Crystal	Symmetry	Functional	Remark	Result
YbCs3Br6	P42/m, No. 84	ML-r²SCAN+rVV10	-	enthalpy of formation -2.1 eV per atom
film of amorphous Ca0.9B0.1O1.05 on 4H-SiC	-	ML-r²SCAN with hybrid band edges	a learned potential made the glass; this method failed a lab check	band offset CBM(Ca0.9B0.1O1.05) − CBM(4H-SiC) -0.4 eV